Estimated by a model fitted to DFT

{"formula": "bulk 2H-WS2", "case": "substitutional Re on the W site next to one Lu atom in place of a host W atom", "xc": "ML-predicted HSE06", "binding energy in the neutral charge state [eV]": 1.55}
{"formula": "α-Al2O3", "case": "C_Al-K_Al pair", "xc": "surrogate HSE06", "remark": "shallow levels aren't counted", "transition level above valence band (-4/-5) [eV]": 6.89}
{"formula": "wurtzite ZnO", "sg": "P63mc", "case": "nearest-neighbour pair of the Zn interstitial and an interstitial Cr atom", "xc": "ML-predicted HSE06", "binding energy of the +3 complex [eV]": -0.59}
{"formula": "zinc-blende AlAs", "case": "Ca substituting Al and migrating via a Al vacancy in charge state -4", "xc": "estimated r2SCAN", "hopping barrier for long-range diffusion [eV]": 2.11}
{"formula": "zinc-blende GaAs", "sg": "F-43m", "case": "Na at a Ga site paired with Sr replacing a Ga atom", "xc": "ML-HSE06", "neutral complex dissociation energy [eV]": 0.65}
{"formula": "rhombohedral perovskite LaAlO3", "case": "nearest-neighbor pair of a Ni_Al substitution and Nb on the La site", "xc": "ML-predicted HSE06", "binding energy evaluated at the conduction band's bottom [eV]": 0.22}
{"formula": "MgO", "sg": "Fm-3m", "case": "P occupying one O site immediately neighbouring a vacancy left by a missing Mg atom", "xc": "ML-estimated HSE06", "stabilization energy of the pair in P_O(0) + v_Mg(-2) → P_O–v_Mg(-2) [eV]": 1.06}
{"formula": "HfO2", "case": "-5 state of Y on Hf moving with a neighbouring V_Hf, monoclinic", "xc": "ML-estimated r2SCAN", "migration barrier [eV]": 2.69}
{"formula": "monoclinic ZrO2", "case": "Cu interstitial and the Ca_Zr substitutional defect side by side", "xc": "estimated HSE06", "complex binding energy, Ca_Zr(-2) + Cu_i(+1) → Ca_Zr–Cu_i(-1) [eV]": 0.7}
{"formula": "zinc-blende CdTe", "case": "interstitially diffusing S, q = +2", "xc": "estimated r2SCAN", "migration barrier [eV]": 0.65}
{"formula": "SrTiO3", "sg": "I4/mcm", "case": "vacancy-mediated F diffusion, tetragonal, on O's site, paired with a vacancy of O, charge +1", "xc": "ML-r2SCAN", "kinetic barrier to long-range diffusion [eV]": 1.9}
{"formula": "cuprite Cu2O", "case": "complex of a Si atom occupying a Cu site and substitutional Sn on the Cu sublattice", "xc": "ML-HSE06", "binding energy (positive if they attract) (Si_Cu(0) + Sn_Cu(+1) → Si_Cu–Sn_Cu(+1)) [eV]": 0.28}
{"formula": "In0.5Ga0.5As, with In and Ga in alternate (001) planes (the real alloy is mostly random)", "case": "Hf on Ga's site next to Sr on Ga's site", "xc": "ML-predicted HSE06", "binding energy of the neutral pair [eV]": 0.89}
{"formula": "wurtzite AlN", "sg": "P63mc", "case": "C in place of one N atom next to Fe substituting for Al", "xc": "surrogate HSE06", "remark": "shallow levels aren't counted", "transition level above valence band (+4/+1) [eV]": 0.56}
{"formula": "3C-SiC", "sg": "F-43m", "case": "Ga_C-Te_C complex", "xc": "ML-predicted HSE06", "charge-conserving binding energy for Ga_C(0) + Te_C(+2) → Ga_C–Te_C(+2) [eV]": 0.26}
{"formula": "litharge-type SnO", "case": "F_O substitution next to P on the O site", "xc": "ML-predicted HSE06", "charge-conserving binding energy for F_O(+1) + P_O(-1) → F_O–P_O(0) [eV]": 0.36}
{"formula": "bixbyite Y2O3", "case": "O interstitial beside C substituting for O", "xc": "ML-estimated HSE06", "energy released by the reaction C_O(+1) + O_i(-2) → C_O–O_i(-1) [eV]": 2.04}
{"formula": "3C-GaP", "case": "Cr at an interstitial site and the Cd_Ga substitutional defect side by side", "xc": "estimated HSE06", "reaction energy gain for Cd_Ga(-1) + Cr_i(+1) → Cd_Ga–Cr_i(0) [eV]": 0.63}
{"formula": "Hf0.5Zr0.5O2 in hafnia's polar orthorhombic form, with Hf and Zr in alternate (001) planes", "case": "Y replacing a Zr atom beside Ge replacing a Zr atom", "xc": "ML-HSE06", "binding energy (positive if they attract) (Ge_Zr(0) + Y_Zr(-1) → Ge_Zr–Y_Zr(-1)) [eV]": 0.19}
{"formula": "quartz-type GeO2", "case": "complex of P occupying one Ge site and Cl at an interstitial site at nearest-neighbour separation", "xc": "ML-HSE06", "binding energy at E_F = the host's own trapped hole's level [eV]": -0.58}
{"formula": "fluorite CaF2", "case": "P on Ca's site next to P on F's site", "xc": "surrogate HSE06", "remark": "shallow levels aren't counted", "ε(+7/+5) referenced to the valence band edge [eV]": 2.13}
{"formula": "zinc-blende ZnSe", "case": "one Zr atom in place of a host Zn atom paired with the Be-on-Zn substitution at nearest-neighbour distance", "xc": "estimated HSE06", "remark": "shallow levels aren't counted", "ε(+2/+1) referenced to the valence band edge [eV]": 1.84}
{"formula": "hexagonal La2O3", "sg": "P-3m1", "case": "tin replacing a lanthanum atom paired with zinc replacing a lanthanum atom", "xc": "surrogate HSE06", "remark": "shallow levels aren't counted", "transition level above valence band (+3/+2) [eV]": 0.08}
{"formula": "anatase TiO2", "case": "P on the O site paired with a O vacancy [+1]", "xc": "ML-predicted r2SCAN", "migration barrier [eV]": 2.03}